Estimates for ideal, clean interfaces

Q: What does ML-estimated r2SCAN+rVV10 give for P42/mnm Ti2N(110) on Pnma Ca3SiO(100) (remark: this method failed a lab check: work of separation)?
A: The work of separation W$_{sep}$ is 2 J m⁻².

Q: What does ML-estimated r2SCAN+rVV10 give for Fddd TiGe$_2$(010) deposited on I4/mcm V$_5$Si$_3$(110)?
A: The work of separation W$_{sep}$ is 3.5 J m⁻².